Estimates, from a fitted model

Table. ML-estimated band gap [electron-volts].
K2Ta4O11 is 3.94
Mo0.26W0.74S1.63Se0.37 is 1.95
Rb3ScS3 is 3.11
BiP0.96Si0.04Ru is 0.34
Na2Cd(SnS3)2 is 2.61
Pr0.9Fe0.1CrO4 (I4_1/amd, No. 141) is 1.21
K1.75Tl0.25PtS2 is 1.64
Ag2In2SeS2.9Te0.1 is 1.71
Ba5Al4Te4O7 is 3.07
Ba0.17Sr0.83TiO3 is 3.31
HInCr4O8 is 2.60
LiH5B2Se is 4.66
Sm1.4Gd0.6S3 (I-43d) is 2.22
Nd2Cd9S8Br8 is 2.58
Nd2InS4Cl is 2.19
Rb2NbAgMoO7 is 2.92
SrPrAsS is 1.52
Pt3WO6 is 1.42
PO2 is 6.58
Nd8As2S15 is 2.26
Zn0.25Cd0.75Ga2Se4 is 2.39
Gd0.95Ho0.05ScS3 (Pnma) is 2.10
CdIn4TeP4 is 1.03
LiInSn2Se7S is 1.66
Si0.6S0.4C (P6_3mc, No. 186) is 3.05
Cu3Cd2Al3S8 is 2.67
GdAgTe2 is 1.10
Na2BaV4O12 is 2.75
KZnBr3O9 is 5.07
K2PdSe2 is 1.45
Ca6Se8Ru is 1.33
KGd6Nb3SiO19 is 4.27